Estimated by a model fitted to DFT

At the surrogate r2SCAN+rVV10 level, a SeO2(100) [P4_2/mbc]/CaSe(100) [Fm-3m] junction shows a work of separation of 0.43 J/m².
At the surrogate r2SCAN+rVV10 level, a Cr3C2(101) [Pnma]/Pt2Si(112) [I4/mmm] junction shows a work of separation of 3.62 J/m².
At the surrogate r2SCAN+rVV10 level, an Al(100) [Fm-3m]/CsCl(100) [Pm-3m] junction (remark: this method failed a lab check: work of separation) shows a work of separation of 0.4 J/m².
At the surrogate r2SCAN+rVV10 level, a Pt(110) [Fm-3m]/Sr2NI(0001) [R-3m] junction (remark: this method failed a lab check: work of separation) shows a work of separation of 0.67 J/m².
At the surrogate r2SCAN+rVV10 level, a Ta(100) [Im-3m]/PrH2(110) [Fm-3m] junction shows a work of separation of 2.31 J/m².
At the surrogate r2SCAN+rVV10 level, a HfSe2(0001) [P-3m1]/Na4OI2(001) [I4/mmm] junction shows a work of separation of 0.21 J/m².
According to surrogate r2SCAN+rVV10, P21/c MoO2(10-1) on R-3c IrF3(01-12) (remark: this method failed a lab check: work of separation) has a work of separation of 1.96 J/m².
At the surrogate r2SCAN+rVV10 level, Na(110)/rutile-structured IrO2(110) (remark: this method has passed no lab check, and failed one on pairs that react) shows a work of separation of 2.2 J/m².
At the surrogate r2SCAN+rVV10 level, CuPd(110)/HfO2(−111) (baddeleyite type) (remark: this method failed a lab check: a work of adhesion's change between two substrates) shows a work of separation of 1.24 J/m².